Task: estimate the ML-r²SCAN result for LiPGe2O6 [No. 26].
Answer: ε_s 8.4

Q: What does ML-B3LYP give for Cd4OS3 [No. 164]?
A: The ε_s is 11.5.

Q: What does ML-r2SCAN and r2SCAN+rVV10 give for NpUK2S6 [No. 14]?
A: The ε_s is 20.2.

Q: What does ML-r2SCAN+U and HSE06 give for CdCuO2 [No. 15]?
A: The ε_s is 11.7.

Task: estimate the ML-r²SCAN result for GaLaOTe2 [No. 52].
Answer: ε_s 18.4

Task: estimate the ML-r2SCAN and r2SCAN+rVV10 result for silver aluminum telluride [No. 122].
Answer: ε_s 9.4

Q: What does ML-r2SCAN+U and HSE06 give for InCa2SbO6 [No. 12]?
A: The ε_s is 15.7.

Task: estimate the ML-r²SCAN result for gallium vanadate [No. 205].
Answer: ε_s 6.17

Q: What does ML-r²SCAN give for ScMg2VN4 [Pmn21]?
A: The ε_s is 12.2.

Task: estimate the ML-HSE result for WBa2CdO6 [No. 146].
Answer: ε_s 27.2

Task: estimate the ML-r2SCAN and HSE06 result for SrTlF5 [No. 15].
Answer: ε_s 9.6

Task: estimate the ML-r²SCAN result for Na2ZrO3 [C2/m].
Answer: ε_s 14.7

Task: estimate the ML-r2SCAN and r2SCAN+rVV10 result for KNa3Ga4Te8 [P2].
Answer: ε_s 11.1

Task: estimate the ML-r²SCAN result for PtSrF6 [No. 148].
Answer: ε_s 5.11

Task: estimate the ML-r2SCAN+rVV10 and PBEsol result for LuGdS3 [No. 63].
Answer: ε_s 19.7

Task: estimate the ML-r²SCAN result for AlIn2Ag3O6 [No. 12].
Answer: ε_s 9.3

Q: What does ML-r2SCANh give for BaCN2 [R-3m]?
A: The ε_s is 8.7.

Task: estimate the ML-r²SCAN result for As2OS2 [No. 129].
Answer: ε_s 178

Task: estimate the ML-r2SCAN+U+rVV10 and HSE06 result for LaGa2Co3F16 [C2/m].
Answer: ε_s 7.4

Task: estimate the ML-r2SCAN and r2SCAN+rVV10 result for CeHg3Te2F6 [No. 14].
Answer: ε_s 17.9

Task: estimate the ML-r2SCAN and r2SCAN+rVV10 result for Bi2OSe2 [No. 129].
Answer: ε_s 132

Q: What does ML-r²SCAN give for AlIrRuZr [No. 216]?
A: The ε_s is 49.5.

Q: What does ML-r2SCAN and r2SCAN+rVV10 give for Ba3Si2P4 [No. 15]?
A: The ε_s is 17.8.

Q: What does ML-r²SCAN give for ZnF2·2H2O [No. 12]?
A: The ε_s is 6.28.

Q: What does ML-PBEsol+U give for Fe3O2F4 [No. 65]?
A: The ε_s is 14.1.

Q: What does ML-r²SCAN give for CaSr2B6O12 [No. 167]?
A: The ε_s is 6.6.

Task: estimate the ML-HSEsol result for AgTlI2 [Ibam].
Answer: ε_s 14.9

Task: estimate the ML-r2SCAN+U and HSE06 result for YTiP2O8 [No. 5].
Answer: ε_s 10.8

Task: estimate the ML-r2SCAN and HSE06 result for RbO3 [P21/c].
Answer: ε_s 5.22

Task: estimate the ML-r2SCAN+U and HSE06 result for P4O7F5 [No. 1].
Answer: ε_s 3.84

Q: What does ML-r2SCAN+U and HSE06 give for GeMo7W16O56 [No. 2]?
A: The ε_s is 19.3.

Task: estimate the ML-r²SCAN result for spodiosite-type Ca2PO4Cl.
Answer: ε_s 9.0